Machine-learning estimates, not calculations

estimated HSE06 predicts that migration of the Te interstitial in tungsten diselenide (P6_3/mmc) (bulk 2H, q=+2) has a migration barrier of 1.36 eV.

ML-predicted HSE06 gives In_Si-F_O in sinoite (disilicon dinitride oxide) a binding energy (positive if they attract) (between neutral defects) of 5.37 eV.